Properties predicted by machine learning:

ML-r2SCAN+rVV10 run on triclinic B16H8Cl2N6GaO4 (#2) finished: hole density of states mass = 5.3 m_e
ML-r²SCAN run on tetragonal Ag2InGaS4 (#82) finished: hole density of states mass = 1.48 m_e
ML-r2SCAN+U run on monoclinic La2SiFeO6 (#12) finished: hole density of states mass = 13.1 m_e
ML-r2SCAN+rVV10 run on rhombohedral C6PF15 (#148) finished: hole density of states mass = 17.4 m_e
ML-r2SCAN+U run on CoC4(PO4)6 (R-3) finished: hole density of states mass = 10.3 m_e
ML-r²SCAN run on triclinic K2U3O8(GdO3)2 (#1) finished: hole density of states mass = 9.0 m_e
ML-r2SCAN+rVV10 run on Rb2KIrCl6 (P-3m1) finished: hole density of states mass = 11.0 m_e
ML-r2SCAN+rVV10 run on triclinic Tl2SiSeS2 (#2) finished: hole density of states mass = 2.03 m_e